Machine-learning estimates, not calculations

Task: estimate the estimated r²SCAN+rVV10 result for FeNi₃(100) grown on lead sesquioxide (102̄) (remark: this method failed a lab check: work of separation).
Answer: ideal work of separation (W_sep) 2.33 J m-2

Q: What does estimated r²SCAN+rVV10 give for P4/mbm Nb3B2(100) on P4/mmm PdHg(101)?
A: The ideal work of separation (W_sep) is 2.93 J m-2.